{"formula": "MoZrSn₂O₆", "sg": "I4/mmm", "xc": "ML-r2SCAN+U and HSE06", "wavenumber of the most intense infrared band [cm-1]": 401}
{"formula": "KFTl₁₁", "sg": "C2/m", "xc": "ML-r2SCAN+rVV10", "mass density [g/cc]": 10.0}
{"formula": "Ti₂Pd₃–AlGaAs₂ (001) interface", "xc": "ML-r2SCAN with HSE06 band edges", "remark": "this method failed a lab check", "p-type SBH [eV]": 0.85}
{"formula": "V10Hf", "sg": "C2/m", "xc": "ML-r2SCAN", "Debye temperature [K]": 341}
{"formula": "FeCeAs₂", "sg": "C2/m", "xc": "ML-r2SCAN", "formation energy with SOC [eV per atom]": -0.89}
{"formula": "Ac₁₂SiO₂₀", "sg": "I23", "xc": "ML-r2SCAN", "ε_0 − ε_∞": 20.6}
{"formula": "Fe₂Cu₂Ta", "sg": "I4/mmm", "xc": "ML-r2SCAN", "−Re(ε)/Im(ε) at a wavelength of 633 nm": 0.08}
{"formula": "Hf₀.₉₅Sr₀.₀₅O₀.₉₅N₀.₆₆ glass", "xc": "ML-r2SCAN+rVV10", "remark": "a learned potential made the glass", "average bond length d_avg [angstrom]": 2.160}